Rough figures, taken from calculations and perturbed at random.

Within the approximate PBE0 approximation, the trap depth Ec − Et (2-/0) for Cl on O's site next to Mg on Al's site in α-Al2O3 (R-3c) (remark: Cl_O–Mg_Al(-2) has rearranged away from the named sites; the host may rearrange around Cl_O–Mg_Al(-2); at or just beyond a band edge in HSE06) takes the value 0.04 eV.
Based on approximate HSE06, the trap depth Ec − Et (0/+) for an Ag atom occupying a Zn lattice site (Ag_{Zn}) in wurtzite ZnO is estimated at 2.26 eV.
For Sc on Hf's site next to Sc on Hf's site in HfZrO4 (Pc, an ordered alloy) (remark: the host may rearrange around Sc_Hf–Sc_Hf(+1)), the trap depth Ec − Et (0/+) at the approximate HSE06 level of theory is 5.25 eV.
Evaluating the trap depth Ec − Et (+/2+) for interstitial O adjacent to a Ge atom occupying a Ga lattice site (Oᵢ–Ge_{Ga}) in β-Ga₂O₃ with approximate HSE06 gives 3.57 eV.
For a system consisting of a substitutional Se atom (Se_{Si}) in c-Si, the approximate HSE06 trap depth Ec − Et (+/2+) is 0.25 eV.
Within the approximate HSE06 approximation, the trap depth Ec − Et (0/+) for a missing Al atom adjacent to a B atom occupying an Al lattice site (V_{Al}–B_{Al}) in wurtzite AlN (P6₃mc, No. 186) (remark: B_Al–v_Al can rearrange into a lower defect) takes the value 4.33 eV.
The trap depth Ec − Et (+/2+) for interstitial N adjacent to a Zr atom occupying an Al lattice site (Nᵢ–Zr_{Al}) in wurtzite AlN (P6₃mc, No. 186), according to approximate HSE06, is 4.74 eV.
With exchange and correlation described by approximate HSE06, the trap depth Ec − Et (4-/2-) for a W atom occupying a Hf lattice site adjacent to a La atom occupying a Hf lattice site (W_{Hf}–La_{Hf}) in ordered Hf₀.₅Zr₀.₅O₂ (Pc, No. 7, ordered alloy structure) (remark: some electrons of La_Hf–W_Hf(-4) may be the host's own) is 0.6 eV.
Our approximate HSE06 estimate of the trap depth Ec − Et (0/+) for a missing O atom adjacent to a Cl atom occupying an O lattice site (V_{O}–Cl_{O}) in cuprite Cu₂O is about 0.4 eV.
